# Properties predicted by machine learning for possibly hypothetical materials (not simulated directly)

| Compound | Symmetry | System | Method | Remark | Result |
|---|---|---|---|---|---|
| NiCoF6 | R-3, rhombohedral | - | ML-r2SCAN+U | without LO-TO splitting | top zone-centre optical mode 614 cm-1 |
| trititanium aluminide | Pm-3n, cubic | neutral vacant titanium site (VTi), Ti-rich limit | ML-r2SCAN | - | defect formation enthalpy ΔHf 2.4 eV |
| delafossite PtCoO2(0001)/orthorhombic perovskite BaTiO3(010) | - | - | ML-r2SCAN+rVV10 with HSE06 band edges | this method failed a lab check | barrier height ΦBn 0.7 eV |
| amorphous Al46Zn32La22 oxide | - | - | ML-r2SCAN+rVV10 | a learned potential made the glass | density 4.7 g/cm3 |